Machine-learning estimates, not calculations

wurtzite ZnO, complex formed by a carbon-on-oxygen substitution and hydrogen at an interstitial site by ML-predicted HSE06 (remark: shallow levels aren't counted) => transition level above valence band (+1/0) 1.02 eV
zinc-blende CdTe, complex formed by a hafnium-on-cadmium substitution and manganese at an interstitial site by ML-estimated HSE06 (remark: shallow levels aren't counted) => transition level above valence band (+2/+1) 1.27 eV
tetragonal SnO, complex formed by a strontium-on-tin substitution and a tin vacancy by ML-predicted HSE06 => binding energy (positive if they attract) (between neutral defects) 0.58 eV
polar orthorhombic HfO2 [Pca21], complex formed by a bromine-on-oxygen substitution and a lanthanum-on-hafnium substitution by surrogate HSE06 => binding energy (positive if they attract) (Br_O(-1) + La_Hf(-1) → Br_O–La_Hf(-2)) 0.47 eV
w-AlN, complex formed by a germanium-on-aluminum substitution and a phosphorus-on-nitrogen substitution by ML-HSE06 => binding energy (positive if they attract) (Fermi level at mid-gap) 0.46 eV
fluorite-type CoSi2, vacancy-assisted diffusion of substitutional nickel on silicon sites by estimated r2SCAN => migration barrier 1.73 eV
monoclinic ZrO2 [P21/c], complex formed by a germanium-on-zirconium substitution and a silicon-on-zirconium substitution by ML-predicted HSE06 (remark: shallow levels aren't counted) => transition level below conduction band (-3/-4) 0.01 eV
fluorite CaF2, complex formed by a zinc-on-calcium substitution and a native fluorine interstitial by ML-predicted HSE06 => binding energy (positive if they attract) (Zn_Ca(-2) + F_i(-1) → Zn_Ca–F_i(-3)) -0.47 eV